Learned estimates of DFT results for real and hypothetical materials.

SnBrCl (Pnma) by ML-r2SCAN+rVV10 -> formation energy from the elements -1.1 eV atom⁻¹
Li1 O3 Ra1 Y1 (Cmcm) by ML-r2SCAN meta-GGA -> formation energy from the elements -3.0 eV atom⁻¹
Hf1 N5 Ta1 Ti3 (R3m) by ML-r2SCAN meta-GGA -> formation energy from the elements -1.8 eV atom⁻¹
Bi5 Ca3 (Fdd2) by ML-r2SCAN meta-GGA -> formation energy from the elements -0.6 eV atom⁻¹